Estimated by a model fitted to DFT

formula  method  remark  work of separation [J/m²]
Fm-3m NiSi2(111) on I4/mcm Zr2Si(101)  ML-predicted r²SCAN+rVV10  -  3.4
CoAsS (100) covered by HfMo2 (100)  ML-predicted r²SCAN+rVV10  this method failed a lab check: work of separation  4.1
P-421c Pd4S(001) on Pm-3m ScPd3(110)  ML-predicted r²SCAN+rVV10  -  3.7
Ta2C (0001) covered by Ta2Te3 (20-1)  ML-predicted r²SCAN+rVV10  -  1.7
SrPd5 (10-10) covered by NdTe (100)  ML-predicted r²SCAN+rVV10  -  2.6
MnSb (10-10) covered by Sn (100)  ML-predicted r²SCAN+rVV10  -  1
P63/mmc Zr(0001) on Pm-3m KZnF3(110)  ML-predicted r²SCAN+rVV10  this method failed a lab check: work of separation  2.3
Ca2Pt3O8 (0001) covered by bcc W (100)  ML-predicted r²SCAN+rVV10  this method failed a lab check: work of separation  3.9